Estimates from a network trained on simulations for materials that may not exist (not calculations):

ML-r²SCAN run on W2ReC3 (space group R32), (0001) surface finished: surface energy = 3.74 J/m²
ML-r2SCAN on a learned potential's paths run on CaAg4In6 (space group P-6m2), migration of the Ca vacancy, path: the easiest finished: migration barrier = 2.09 eV
ML-r²SCAN run on ScZn2Au (space group P4/mmm), gold–zinc anti-site defect pair, charge: 0 finished: energy to exchange two nearby atoms = 0.20 eV
ML-r²SCAN run on WCB(013) (space group Pnma) finished: surface energy = 2.78 J/m²